* SnNp3Rb2K2O12 (Im-3m, cubic): ML-r2SCAN+U predicted band gap 1.39 eV
* SnCuPtHf (F-43m, cubic): ML-hybrid DFT (HSE06) predicted band gap 0.00 eV
* Ga6Cu2Sr (Cm, monoclinic): ML-DFT (r2SCAN) predicted band gap 0.00 eV
* calcium magnesium silicide (CaMgSi) (Pnma, orthorhombic): ML-DFT (r2SCAN) (remark: without LO-TO splitting) top optical phonon 308 cm-1